Estimated by a model fitted to DFT

ML-predicted DFT-HSE06 predicts that As on Hf's site next to Nb on Hf's site in monoclinic HfO2 (P21/c) (remark: shallow levels aren't counted) has an acceptor ionization energy (0/-1) of 4.03 eV.
ML-DFT-HSE06 gives Be on C's site next to N on C's site in 3C-SiC (F-43m) (remark: shallow levels aren't counted) an acceptor ionization energy (0/-1) of 1.01 eV.
surrogate DFT-HSE06 gives the potassium–carbon complex (K_i–C_O) in corundum (Al2O3) (remark: shallow levels aren't counted) a (+5/+4) transition level above the valence band of 1.19 eV.
ML-DFT-HSE06 predicts that the chromium–phosphorus complex (Cr_i–P_O) in alpha-quartz SiO2 (P3_221) (remark: shallow levels aren't counted) has an acceptor ionization energy (0/-1) of 6.13 eV.
estimated DFT-HSE06 predicts that the molybdenum–manganese complex (MoGa–MnGa) in hexagonal GaN (remark: shallow levels aren't counted) has a (+1/0) donor level above the valence band of 1.83 eV.
estimated DFT-HSE06 gives N on B's site next to a vacancy of B in h-BN (P63/mmc) (remark: shallow levels aren't counted) an acceptor ionization energy (0/-1) of 2.67 eV.